ML estimates for materials that may not exist:

Formula; Space group; Theory; E_coh [eV/atom]
LaCuCaTeS₂; Cmcm, #63; ML-DFT (r2SCAN); 4.74
Sc-Pt-Ru compound Sc₆PtRu₂; Immm, #71; ML-DFT (r2SCAN); 5.33
ScMgLa₂SiN₅; P1̄, #2; ML-r2SCAN+rVV10; 5.98
Na2MgAl2Ga2Pd6; F-43m; ML-DFT (r2SCAN); 3.75
Ca₂CuAl₈KSb₇; P1̄, #2; ML-DFT (r2SCAN); 3.30
Sc₃Fe₆Sn₆Po₃Pt; P6̄m2, #187; ML-DFT (r2SCAN); 3.94
Sc3GeN2; P63/mmc; ML-r2SCAN+rVV10; 6.13
ordered Bi₂Hg₀.₁₂₅Mg₁.₈₇₅O₇; P1, #1; ML-DFT (r2SCAN); 4.08
Hf4VC4P; C2/m; ML-DFT (r2SCAN); 7.43
La-Rh-Ga compound La₂Rh₃Ga₅; Ibam, #72; ML-DFT (r2SCAN); 4.71
Mg-Cr-Ca compound Mg₂CrCa₃; Cmcm, #63; ML-DFT (r2SCAN); 2.19
KNbOBr2Cl2; C2; ML-r2SCAN+rVV10; 4.18
InMn₇Te₄S₈; I4̄m2, #119; ML-DFT (r2SCAN); 3.61
VLi₃O₂S₂; P2₁/c, #14; ML-DFT (r2SCAN); 4.56
beryllium nickel selenide BeNi₅Se₈; F4̄3m, #216; ML-DFT (r2SCAN); 3.76
cobalt silicide Co₂Si; Immm, #71; ML-DFT (r2SCAN); 4.93
CuLa₂RbSe₃S; Cmcm, #63; ML-r2SCAN+rVV10; 4.95
Li2ZrHgF8; P21; ML-DFT (r2SCAN); 4.51
lead thorium oxide Pb₂Th₃O₈; R3m, #160; ML-DFT (r2SCAN); 6.69
CuMoMg4; C2/c; ML-r2SCAN+rVV10; 2.82
Sc₂SeTe₂; Immm, #71; ML-r2SCAN+rVV10; 4.79
rubidium europium molybdenum oxide RbEuMo₂O₈; I4̄, #82; ML-DFT (r2SCAN); 5.58
strontium aluminum sulfide SrAl₂S₄; Cccm, #66; ML-r2SCAN+rVV10; 4.81
Si₆Ga₂Al; P6̄2m, #189; ML-DFT (r2SCAN); 3.98